A machine-learned model estimated all of the following values to approximate the stated functional; they are not calculations or measurements. Some random noise has been added.

The surrogate DFT-r2SCAN result for the interfacial segregation energy (energy at the preferred interface site, taking the semiconductor interior as zero) of the N_i defect in the interfacial region of Ti5Si3/Ge(110) (remark: an idealized interface) is -3.0 eV.
The dopant segregation energy for tin on the Si sublattice in the interfacial region of Ru/SiGe(001) (remark: an idealized interface), according to surrogate DFT-r2SCAN, is about -0.18 eV.
Applied to hafnium at an interstitial site at the interface of Si(111) with an overlayer of Mo (bcc) (remark: an idealized interface), surrogate DFT-r2SCAN gives the dopant segregation energy as -3.0 eV.
Estimated interface segregation energy (referenced to the dopant inside the semiconductor, negative if the best interface site attracts it) for La on Si(001) with an interstitial platinum atom at the interface (remark: an idealized interface) (surrogate DFT-r2SCAN): -2.5 eV.
Using surrogate DFT-r2SCAN, we find that the best-site segregation energy for the Y3Si5/Ge(111) heterointerface hosting an interstitial platinum atom (remark: an idealized interface) is -4.30 eV.
The surrogate DFT-r2SCAN result for the energy of segregation (dopant at the optimal interface site minus dopant in the semiconductor) of the O_i defect at an interface site in the Hf5Ge3/Si(111) stack (remark: an idealized interface) is -1.3 eV.
As for oxygen at an interstitial site at the interface of Si(111) with an overlayer of Pt (remark: an idealized interface), the segregation energy (dopant energy at the best interface site minus that inside the semiconductor) with surrogate DFT-r2SCAN comes out at -1.32 eV.
Q: What is the surrogate DFT-r2SCAN best-site segregation energy for NiZn (relaxed from COD 1538139) on Si(001) with the palladium interstitial at the interface (remark: an idealized interface)? A: -1.3 eV.
Surrogate DFT-r2SCAN dopant segregation energy (best interface site relative to the semiconductor interior, negative if the interface is preferred) for a single manganese interstitial sitting between the CaAl2 film and the Si(001) surface (remark: an idealized interface): -1.1 eV.
Applied to a single nitrogen interstitial at the Ir2Si (Co2Si type)/SiGe(001) interface (remark: an idealized interface), surrogate DFT-r2SCAN gives the best-site segregation energy (interface minus semiconductor interior) as about -2.4 eV.
